compound; space group; functional; result
C₂₀H₂₀I₂NiO₁₀; R-3m; ML-r²SCAN+rVV10; hole effective mass 6 m₀
K₈LiAg₇Bi₈F₄₀; C2; ML-HSEsol; formation energy per atom -2.3 eV per atom
ErS on Cd2SeTe(001); -; ML-r²SCAN; interfacial energy σ -0.5 J/m²
ErPd₂Ge₂; I4/mmm; ML-r²SCAN; plasma frequency ωp 5.5 eV